# Properties predicted by machine learning (not calculations)

Calculations on amorphous Ga-doped SiO2 (23 cation % Ga) with ML-r²SCAN with HSE06's shift (remark: a learned potential made the glass; this method failed a lab check) yield a predicted E_Tauc of 5.37 eV.
With ML-r²SCAN with HSE06's shift, we obtain for amorphous hafnium-gallium-tellurium-selenium (29 at.% Hf, 29 at.% Ga, 21 at.% Te and 21 at.% Se) (remark: a learned potential made the glass; this method failed a lab check) a predicted E_Tauc of 1.66 eV.
Calculations on a-W-Zr-Ti-Y-O (cation ratio W:Zr:Ti:Y = 36:26:26:12) with ML-r²SCAN with HSE06's shift (remark: a learned potential made the glass; this method failed a lab check) yield a predicted E_Tauc of 4.14 eV.
Calculations on amorphous Sb26Hf13Ge7Te54 with ML-r²SCAN with HSE06's shift (remark: a learned potential made the glass; this method failed a lab check) yield a predicted E_Tauc of 0.83 eV.